Estimates for ideal, clean interfaces

compound, functional, remark, work of separation [J/m²]
Ti2N(110) (P42/mnm) on top of TlF3(010) (Pnma), surrogate r2SCAN+rVV10, this method failed a lab check: work of separation, 7.6
YCo5(11-21) (P6/mmm) on top of Pd2B(010) (Pnnm), surrogate r2SCAN+rVV10, -, 3.6
Li3Sb(111) (Fm-3m) on top of BiOI(001) (P4/nmm), surrogate r2SCAN+rVV10, -, 0.5
P63/mmc CuS(0001) on Pm-3m TlCl(110), surrogate r2SCAN+rVV10, this method failed a lab check: work of separation, 0.6
TaRu(111) (P4/mmm) on top of Nb2B3(010) (Cmcm), surrogate r2SCAN+rVV10, -, 4.4
P4132 Ta3Al2C(110) on Cmcm Fe3Al2Si4(010), surrogate r2SCAN+rVV10, -, 4.2
NiSi2(110) (Fm-3m) on top of Na2O(110) (Fm-3m), surrogate r2SCAN+rVV10, this method failed a lab check: work of separation, 1.8
Fm-3m ScB12(110) on Pm-3m NdCd(110), surrogate r2SCAN+rVV10, -, 3.3
Hf3Ge2(110) (P4/mbm) on top of NbB2(10-11) (P6/mmm), surrogate r2SCAN+rVV10, -, 3.3
Ni3P(101) (I-4) on top of SrCaSi(100) (Pnma), surrogate r2SCAN+rVV10, this method failed a lab check: work of separation, 2
CaO(100) (Fm-3m) on top of LaOF(001) (P4/nmm), surrogate r2SCAN+rVV10, -, 0.6
Fddd TiGe2(010) on P-3m1 BaMg2Bi2(0001), surrogate r2SCAN+rVV10, this method failed a lab check: work of separation, 1.2